Machine-learning estimates for materials that may not exist.

| Crystal | Space group | Functional | Remark | Result |
|---|---|---|---|---|
| yttrium orthovanadate | P4/nbm, #125 | ML-r2SCAN | - | bulk modulus B0 152 GPa |
| rubidium hexafluorohafnate(100) slab | C2/m, #12 | ML-r2SCAN | - | surface energy per unit area 0.22 J/m² |
| GaZrBr₅ | C2/c, #15 | ML-r2SCAN+rVV10 | - | electron band mass 2.08 m_e |
| ScBiS₃ | P2₁/m, #11 | ML-HSE06 | - | high-frequency dielectric constant 7.75 |
| non-crystalline Si₀.₇₂Mg₀.₂₈O₁.₂₉N₀.₂₈ | - | ML-HSE06 | a learned potential made the glass | predicted energy gap including band tails 4.62 eV |
| 1L-WSe₂/Ni (111) interface | - | ML-r2SCAN+rVV10 with HSE06 band edges | this method failed a lab check | n-type Schottky barrier height 0.83 eV |
| Hf₇TiInAg₇(331) slab | Fm-3m, #225 | ML-r2SCAN+rVV10 | - | surface energy per unit area 1.92 J/m² |
| PdAs₂ on top of AlGaN₂ (0001) | - | ML-r2SCAN | - | areal energy density of the interface 1.77 J/m² |
| Ir (001) deposited on LaGaO₃ (120) | - | ML-r2SCAN+rVV10 | this method failed a lab check | ideal work of separation 1.84 J/m² |
| PtCrSnO6 | P42nm | ML-r2SCAN | without LO-TO splitting | top zone-centre optical mode 761 cm^-1 |
| Ba₃Sc₆Si₇Sn₁₂ | R3m, #160 | ML-r2SCAN | - | ΔHf -0.45 eV atom⁻¹ |
| SrZn₃Si₂O₈ | P-1, #2 | ML-HSE06 | - | predicted energy gap 4.95 eV |